Estimates, from a fitted model

# ML-estimated highest zone-center phonon frequency [cm⁻¹]
Na4Zn0.9Sr0.1P2 = 372
Ru3Ta4Te16 (space group C2/m) = 224
FeLaS3 = 361
PdMoF6 = 614
ZnMg2Si2O7 = 1023
Cs2VO2(PO4) = 1176
YRbTeCl2O3 = 730
GaMnO3 = 709